* Sr3Fe2O6 in I4/mmm, No. 139: ML-r2SCAN+U (remark: without LO-TO splitting) top zone-centre optical mode 643 cm^-1
* LaSmTa2O8 in P21, No. 4: ML-DFT (r2SCAN) (remark: without LO-TO splitting) top zone-centre optical mode 848 cm^-1
* KLiSn2Br3Cl3 in R3, No. 146: ML-r2SCAN+rVV10 (remark: without LO-TO splitting) top zone-centre optical mode 295 cm^-1
* C7H10F6O3 in P21, No. 4: ML-r2SCAN+rVV10 (remark: without LO-TO splitting) top zone-centre optical mode 2987 cm^-1
* BaSbO2F in Cmcm, No. 63: ML-DFT (r2SCAN) (remark: without LO-TO splitting) top zone-centre optical mode 629 cm^-1
* Na2Ba(SiSe3)2 in R-3, No. 148: ML-DFT (r2SCAN) (remark: without LO-TO splitting) top zone-centre optical mode 472 cm^-1
* Cu3Sb in Pmmn: ML-DFT (r2SCAN) (remark: without LO-TO splitting) top zone-centre optical mode 201 cm^-1
* nickel trifluoride (NiF3) in R-3, No. 148: ML-PBEsol+U (remark: without LO-TO splitting) top zone-centre optical mode 597 cm^-1
* GaInP2S8 in P222, No. 16: ML-r2SCAN+rVV10 (remark: without LO-TO splitting) top zone-centre optical mode 580 cm^-1
* Mg2Ga2SiO7 in P21, No. 4: ML-DFT (r2SCAN) (remark: without LO-TO splitting) top zone-centre optical mode 997 cm^-1
* SrSc3InGa4TiO15 in C2, No. 5: ML-DFT (r2SCAN) (remark: without LO-TO splitting) top zone-centre optical mode 763 cm^-1
* Ag2InAlSe4 in I-4, No. 82: ML-r2SCANh (remark: without LO-TO splitting) top zone-centre optical mode 353 cm^-1
* Rb2Mo3O9(TeO3) in Cc, No. 9: ML-DFT (r2SCAN) (remark: without LO-TO splitting) top zone-centre optical mode 975 cm^-1
* BaLa2ZnTe5 in I4/mcm: ML-r2SCANh (remark: without LO-TO splitting) top zone-centre optical mode 208 cm^-1
* Sr2Gd2Pd2Pt3O15 in P-1, No. 2: ML-DFT (r2SCAN) (remark: without LO-TO splitting) top zone-centre optical mode 659 cm^-1
* GeSiB2P4O13 in P21, No. 4: ML-hybrid DFT (HSE06) (remark: without LO-TO splitting) top zone-centre optical mode 1463 cm^-1
* As3La3HfSe8 in R-3m, No. 166: ML-r2SCAN+rVV10 (remark: without LO-TO splitting) top zone-centre optical mode 211 cm^-1
* BaThTe3 in Pnma, No. 62: ML-DFT (r2SCAN) (remark: without LO-TO splitting) top zone-centre optical mode 158 cm^-1
* W2Te3S in Pm: ML-r2SCAN+rVV10 (remark: without LO-TO splitting) top zone-centre optical mode 382 cm^-1
* Zr3AlC2 in P63/mmc, No. 194: ML-DFT (r2SCAN) (remark: without LO-TO splitting) top zone-centre optical mode 602 cm^-1
* potassium hexafluoroiridate(IV) (K2IrF6) in P-3m1, No. 164: ML-DFT (r2SCAN) (remark: without LO-TO splitting) top zone-centre optical mode 606 cm^-1
* La4Al2O9 in P21/c: ML-r2SCAN+rVV10 (remark: without LO-TO splitting) top zone-centre optical mode 859 cm^-1
* BeVSi2O6 in C2/c, No. 15: ML-r2SCAN+U (remark: without LO-TO splitting) top zone-centre optical mode 1106 cm^-1
* Sr2AlSn in P21/m, No. 11: ML-DFT (r2SCAN) (remark: without LO-TO splitting) top zone-centre optical mode 286 cm^-1
* rhodium monoarsenide (RhAs) in P21/c, No. 14: ML-DFT (r2SCAN) (remark: without LO-TO splitting) top zone-centre optical mode 270 cm^-1
* V3Fe4MoPb3O19 in P-1: ML-r2SCAN+U (remark: without LO-TO splitting) top zone-centre optical mode 943 cm^-1
* BaLa2(SeO6)(O2) in P-1, No. 2: ML-DFT (r2SCAN) (remark: without LO-TO splitting) top zone-centre optical mode 921 cm^-1
* Cu6Ag2PdF15 in R-3: ML-DFT (r2SCAN) (remark: without LO-TO splitting) top zone-centre optical mode 489 cm^-1
* ZnCu2F12 in C2221, No. 20: ML-r2SCAN+U+rVV10 (remark: without LO-TO splitting) top zone-centre optical mode 713 cm^-1
* BaCa2P2 in P-3m1: ML-r2SCANh (remark: without LO-TO splitting) top zone-centre optical mode 263 cm^-1
* AlGa5Sn2TeO12 in Pnnm, No. 58: ML-r2SCAN+U (remark: without LO-TO splitting) top zone-centre optical mode 861 cm^-1
* Ba3TbScSe6 in R-3c, No. 167: ML-r2SCAN+rVV10 (remark: without LO-TO splitting) top zone-centre optical mode 241 cm^-1